Surrogate-model predictions

Calculations on Pt₂Ag₃ (R3̄m) with ML-r2SCAN meta-GGA yield an elastic anisotropy (universal index) of 1.19.